Values estimated by a neural network for possibly hypothetical materials (not calculations).

When O₈Sr₂Ti₃ [#12] (at 300 K) is calculated with ML-r²SCAN+U, the isotopically pure lattice thermal conductivity is 2.60 W/(m K).
We ran ML-r²SCAN+rVV10 on As₂BiHf₂In₃(001) surface [#139] and found that its work function is 4.18 eV.
When LaSi on AlN(000-1) is calculated with ML-r²SCAN with HSE06 band edges (remark: this method failed a lab check), the electron barrier is 2.71 eV.
We ran ML-r²SCAN, quasi-harmonic to first order on Co₃Sn₈Ti [#221] and found that its mean linear thermal expansion at 300 K by r2SCAN is 13.5 10⁻⁶/K.